Crystal & Symmetry & Functional & Remark & Predicted band gap [eV] \\
\hline
Hf8Al4N9 & P-6m2 & ML-r2SCAN meta-GGA & - & 0.00 \\
EuSc3CN2F10 & P-1 & ML-rev-vdW-DF2 & - & 0.12 \\
La3YSn4O14 & R-3m & ML-r2SCAN meta-GGA & - & 3.58 \\
rhombohedral Mg$_{2}$RhCu$_{2}$ & R$\bar{3}$m, #166 & ML-r2SCAN meta-GGA & - & 0.00 \\
rhombohedral Pt$_{2}$CuAg & R$\bar{3}$m, #166 & ML-r²SCAN+rVV10 & - & 0.00 \\
tetragonal Ta$_{2}$MnMo$_{5}$ & I4/mmm, #139 & ML-r2SCAN meta-GGA & - & 0.00 \\
monoclinic LiLa2US6 & P2_1/c & ML-r2SCAN meta-GGA & - & 1.46 \\
rhombohedral DyBiTe$_{3}$ & R3m, #160 & ML-rev-vdW-DF2 & 4f levels left out & 0.87 \\